Estimated by a model fitted to DFT

Calculations on S_O–Na_i in polar orthorhombic HfO2 [Pca21] with ML-estimated DFT-HSE06 (remark: shallow levels aren't counted) yield a transition level above valence band (+7/+5) of 0.7 eV.